Output of a DFT surrogate for materials that may not exist (not calculations)

ML-r2SCAN+U run on Ti2Ni2Ge2S5O5 in P4/m, #83 finished: hole effective mass = 1.80 m₀
ML-r²SCAN run on PbSr gate on a-ZrO2 (remark: a learned potential made the glass) finished: unrelaxed work of separation = 2.04 J m⁻²
ML-r²SCAN run on (11-2)-oriented CaHf6Sn2Pd4Rh5 surface in P2/m, #10 finished: surface energy σ = 1.43 J m⁻²
ML-r2SCAN+rVV10 run on SrCaTiO4 in P4/nmm finished: average electron effective mass = 0.66 m₀
ML-r2SCAN+rVV10 with HSE06 band edges run on Fm-3m RbF(100) on C2/c LaNbO4(110) finished: barrier height for holes going from RbF to LaNbO4 = -2.19 eV
ML-r²SCAN run on CaBeAl2Si2O8 in P1, #1 finished: predicted Eg = 4.06 eV
ML-r²SCAN run on PbHf2O5 in Cmmm finished: static εr = 61.3
ML-r2SCAN+rVV10 run on RbLiCd3S4 in Cm (remark: without LO-TO splitting) finished: highest phonon wavenumber at q = 0 (without LO–TO splitting) = 391 cm^-1
ML-r2SCAN+rVV10 with HSE06 band edges run on FrAl5S8 in C2/m, F on S's site (remark: further charges may be stable) finished: (+/0) charge transition level above the VBM = 2.96 eV
ML-r²SCAN run on CrCoSb3As3O12 in R-3, #148 finished: predicted Eg = 1.69 eV
ML-r²SCAN run on Te2I2Ga in P4/mbm finished: E_f = -0.25 eV/atom
ML-r2SCANh run on PbSc2(SeO3)4 in P-1, #2 (remark: without LO-TO splitting) finished: highest phonon wavenumber at q = 0 (without LO–TO splitting) = 889 cm^-1
ML-GW (G0W0@r2SCAN) run on ordered Y2Se2.5S0.5 in C2/m, #12 finished: predicted Eg = 1.43 eV
ML-r²SCAN run on fcc Sn, dilute Hf impurity finished: solution enthalpy referenced to the pure solute element = 0.79 eV
ML-r2SCAN+rVV10 run on double-layer YBr3 (remark: this method failed a lab check) finished: work of separation W_sep = 0.160 J m⁻²
ML-r²SCAN run on (10-1)-oriented PrSiS3 surface in P2_1/c, #14 finished: surface energy σ = 0.43 J m⁻²